Machine-learning estimates for known or invented materials (not calculations).

With ML-r²SCAN+rVV10, we obtain for K2DyCl5 (space group Pnma) (remark: without LO-TO splitting) a top zone-centre optical mode of 269 cm-1.

Calculations on TaOCl3 (space group P-1) with ML-r²SCAN+rVV10 (remark: without LO-TO splitting) yield a top zone-centre optical mode of 717 cm-1.